| crystal | space group | system | theory | result |
|---|---|---|---|---|
| CuGaMgCa6Te4Se5 | P-1 | - | ML-r²SCAN+rVV10 | isotope-pure κ_ph at T = 300 K, averaged over directions (BTE, r2SCAN) 1.25 W/mK |
| Sn3Zn3Li6O4N4F4 | I-4 | temperature: 300 | ML-r2SCAN | isotope-pure κ_ph at T = 300 K, averaged over directions (BTE, r2SCAN) 8.9 W/mK |
| SnP2O6 | R-3 | at 300 K | ML-r2SCAN | κ_lat without phonon-isotope scattering 3.7 W/mK |
| Bi4Li2Ba3I4O24 | P-1 | at a temperature of 300 K | ML-r2SCAN | κ_lat without phonon-isotope scattering 1.31 W/mK |
| BiGa2AlS6 (bismuth gallium aluminum sulfide) | Pbcn | temperature: 300 | ML-r2SCAN | isotope-pure κ_ph at T = 300 K, averaged over directions (BTE, r2SCAN) 1.77 W/mK |
| Sn2TaO6 (tin tantalum oxide) | Pnna | at a temperature of 300 K | ML-r2SCAN | κ_lat without phonon-isotope scattering 5.3 W/mK |
| NaFeS2O8 | C2/m | at a temperature of 300 K | ML-r²SCAN+U | κ_lat without phonon-isotope scattering 1.72 W/mK |
| Be2Sr2Sb2O | I4/mmm | at a temperature of 300 K | ML-r2SCAN | κ_lat without phonon-isotope scattering 5.4 W/mK |
| SrZnV2O7 | P21/c | at 300 K | ML-r2SCAN | κ_lat without phonon-isotope scattering 1.81 W/mK |
| ZnAlRhO4 (zinc aluminum rhodium oxide) | Imma | at a temperature of 300 K | ML-r2SCAN | κ_lat without phonon-isotope scattering 41 W/mK |
| CuGa2TeS2 | I-4m2 | - | ML-r2SCAN | isotope-pure κ_ph at T = 300 K, averaged over directions (BTE, r2SCAN) 6.8 W/mK |
| CuY2Ge4O12 | P-1 | at a temperature of 300 K | ML-r2SCAN | κ_lat without phonon-isotope scattering 4.2 W/mK |
| In7GaTe8 (indium gallium telluride) | Pm | temperature: 300 | ML-r²SCAN+rVV10 | isotope-pure κ_ph at T = 300 K, averaged over directions (BTE, r2SCAN) 2.25 W/mK |
| Cr3Ge10Se10S3 | R3 | temperature: 300 | ML-r²SCAN+rVV10 | isotope-pure κ_ph at T = 300 K, averaged over directions (BTE, r2SCAN) 2.97 W/mK |
| LaMg3BeP5 (lanthanum magnesium beryllium phosphide) | P-1 | temperature: 300 | ML-r²SCAN+rVV10 | isotope-pure κ_ph at T = 300 K, averaged over directions (BTE, r2SCAN) 3.9 W/mK |
| Cs3SbCu4Ge4Se12 | P4cc | temperature: 300 | ML-r2SCAN | isotope-pure κ_ph at T = 300 K, averaged over directions (BTE, r2SCAN) 0.320 W/mK |
| AlPS4 | P222 | at 300 K | ML-r2SCAN | κ_lat without phonon-isotope scattering 3.4 W/mK |
| Na3EuBr6 (sodium europium bromide) | R3 | at a temperature of 300 K | ML-r²SCAN+rVV10 | κ_lat without phonon-isotope scattering 0.69 W/mK |
| Zr2ThGeO8 | P2_1 | at a temperature of 300 K | ML-r2SCAN | κ_lat without phonon-isotope scattering 2.51 W/mK |
| YV3Se6 (yttrium vanadium selenide) | P-1 | at a temperature of 300 K | ML-r2SCAN | κ_lat without phonon-isotope scattering 1.88 W/mK |
| NbSi15B8P8 | C2 | - | ML-r²SCAN+rVV10 | isotope-pure κ_ph at T = 300 K, averaged over directions (BTE, r2SCAN) 53 W/mK |
| Bi9Al2Ca2B5S26 | Cmc2_1 | - | ML-r2SCAN | isotope-pure κ_ph at T = 300 K, averaged over directions (BTE, r2SCAN) 0.63 W/mK |
| ZrOTe | P4/nmm | at 300 K | ML-r2SCAN | κ_lat without phonon-isotope scattering 9.8 W/mK |
| ZnCu2SiTe4 | P-1 | at a temperature of 300 K | ML-r2SCAN | κ_lat without phonon-isotope scattering 6.0 W/mK |